Neural-network predictions for real and hypothetical materials

crystal & symmetry & case & theory & remark & result \\
\hline
Zr$_2$VFeP$_6$ & #62 & - & ML-r²SCAN & - & plasma frequency 1.98 eV \\
monoclinic Ni$_3$Sn$_4$ (001) on a C49 ZrSi$_2$ (010) substrate, fit 2 & - & - & ML-r2SCAN+rVV10 & this method failed a lab check & work of separation 2.58 J/m² \\
tetragonal FePd (100) on a half-Heusler DyNiSb (110) substrate & - & - & ML-r2SCAN+rVV10 & this method failed a lab check & work of separation 2.92 J/m² \\
interface between crystalline Ti$_3$HfN$_4$ and amorphous HfSiO$_4$, with 4.5 interfacial O atoms per nm² & - & - & ML-r²SCAN & a learned potential made the glass; this method failed a lab check & effective work function 5.15 eV \\
BaSc$_2$Si$_2$GeO$_{10}$ & #11 & - & ML-r²SCAN & - & mean electron mass 2.04 m_e \\
AgBS$_2$ & #122 & - & ML-r²SCAN & - & energy of formation -0.31 eV/atom \\
CoAl (110) coating on Li-terminated LiAlO$_2$ (101) & - & - & ML-r2SCAN+rVV10 with HSE06 band edges & - & electron barrier 2.64 eV \\
amorphous Ca$_{0.59}$Y$_{0.25}$Ti$_{0.16}$O$_{1.285}$ & - & - & ML-r2SCAN+rVV10 & a learned potential made the glass & density 3.68 g/cm³ \\
Ba2BiBS5 & Cmc21 & B on Bi's site, in the growth that favours it most & ML-r2SCAN+rVV10 with HSE06 band edges & further charges may be stable & formation energy with Fermi level in mid gap 1.39 eV \\
In$_{0.4375}$Ga$_{0.5625}$As$_{0.3125}$P$_{0.6875}$/Al$_{0.875}$In$_{0.125}$Sb grown on GaSb(001) & - & - & ML-HSE06 + SOC & this method failed a lab check & hole barrier from the first layer into the second -0.23 eV \\
Cu2TiO4 & P2 & - & ML-r2SCAN and HSE06 & - & static permittivity 22.3 \\
Y$_2$Sc$_4$Si$_6$O$_{21}$ & #12 & - & ML-r²SCAN & - & electronic permittivity by r2SCAN 3.24 \\
Na(110) on Y2SiO5(−111) (X2 oxyorthosilicate structure) & - & - & ML-r2SCAN+rVV10 & this method failed a lab check & work of separation 0.65 J/m² \\
LiAgAt2 & P-421m & - & ML-r²SCAN & without LO-TO splitting & top optical phonon 253 cm-1 \\
Pd2Ga on BeTe(001) & - & - & ML-r²SCAN & - & interface energy 0.95 J/m² \\
amorphous Te69Sr31 oxynitride with 26% N & - & - & ML-r²SCAN & a learned potential made the glass & static dielectric constant 16.1 \\